compound, space group, case, method, remark, result
Mn3TlV2O11, "R-3m, no. 166", -, ML-DFT-HSE06, -, predicted energy gap 2.31 eV
(120) Mn2RhCu surface, "Pmm2, no. 25", -, ML-DFT-r2SCAN, -, workfunction 4.39 eV
KRaCr2Sb4Se14, C2, -, ML-r2SCAN+rVV10, -, hole effective mass 2.59 m0
indium tantalate, "P2/c, no. 13", "neutral tantalum vacancy (V_Ta), Ta-rich conditions", ML-DFT-r2SCAN, -, defect formation enthalpy ΔH_f 16.10 eV
La3ScZrN5, "P2/m, no. 10", -, ML-DFT-PBEsol, -, modulus of rigidity (G) 93 GPa
K2Rb4Zn6As3P3, "P2_1, no. 4", -, ML-DFT-HSE06, -, E_form -0.49 eV atom⁻¹
(001) HoMoO4Br surface, "P-1, no. 2", -, ML-r2SCAN+rVV10, 4f levels left out, ionization potential (IP) 7.82 eV
amorphous AlNbO4 on monolayer MoS2, -, -, ML-r2SCAN with hybrid band edges, a learned potential made the glass; this method failed a lab check, conduction band offset E_c(AlNbO4) − E_c(MoS2) 0.99 eV
(10-1) Y2Th3Pa2Ge2Si11 surface, "Pm, no. 6", -, ML-DFT-r2SCAN, -, workfunction 3.89 eV
amorphous Hf64Sc23Si13 oxide, -, -, ML-DFT-r2SCAN, a learned potential made the glass, DC dielectric constant 16.9
glassy Ge19In2As4Se75, -, -, ML-r2SCAN+rVV10, a learned potential made the glass, density ρ 4.23 g/cm^3
LaRuC2, Cmcm, "neutral C vacancy, C-rich", ML-DFT-r2SCAN, -, defect formation enthalpy ΔH_f 0.74 eV
glassy 42.1Al2O3–18.4La2O3–14.9Nb2O5–24.6HfO2 (mol%), -, -, ML-r2SCAN+rVV10, a learned potential made the glass, density ρ 5.26 g/cm^3
CaLiBi, "P6_3mc, no. 186", lithium antisite on the calcium site (Li_Ca), ML-DFT-HSE06, further charges may be stable, E(0/-) - E_VBM 0.00 eV
(013) Ga2Mo3N5 surface, "Immm, no. 71", -, ML-DFT-PBEsol, -, surface energy 1.40 J/m^2
Sc2InS, "P6_3/mmc, no. 194", -, ML-r2SCAN+rVV10, -, K_0 84 GPa
solid solution of bromine in rhodium at a temperature of 650 K, -, -, ML-DFT-r2SCAN, -, Gibbs free energy of grain boundary segregation -1.39 eV
glassy As57P9Te34, -, -, ML-r2SCAN with HSE06's shift, a learned potential made the glass; this method failed a lab check, predicted Tauc optical gap 0.62 eV
Mo(110)/GaN(11−20) (wurtzite type) interface, -, -, ML-r2SCAN+rVV10 with HSE06 band edges, -, n-type Schottky barrier 1.01 eV
Li3GeZn, P21/m, (111) surface, ML-DFT-r2SCAN, -, workfunction 3.02 eV
Tb2NdAl6Pt2, C2/m, -, ML-DFT-r2SCAN, 4f levels left out, predicted energy gap 0.00 eV
amorphous Sn31W26Si26S17 oxide, -, -, ML-r2SCAN+rVV10, a learned potential made the glass, density ρ 4.47 g/cm^3
"a-ZrO2 with a largely disordered RhTi overlayer, interfacial oxygen 4.5 nm⁻²", -, -, ML-DFT-r2SCAN, a learned potential made the glass, unrelaxed interfacial separation energy per unit area 4.21 J/m^2
Pnma BaCO3(001) on Fm-3m CaF2(111), -, -, ML-r2SCAN+rVV10, this method failed a lab check, work per unit area to separate the interface into two free surfaces 0.39 J/m^2